Formula & Space group & System & Functional & Ionization potential (IP) [eV] \\
\hline
Ir2O6Sr & C2/m, #12 & (021) slab, from the bulk band edges & ML-hybrid DFT (HSE06) & 6.16 \\